Q: What does ML-r2SCAN with HSE06 band edges give for Y vacancy in Y2Si2O7 in C2/m (in the growth that favours it most) (remark: further charges may be stable)?
A: The defect formation energy at the valence band maximum (q = +2) is 4.99 eV.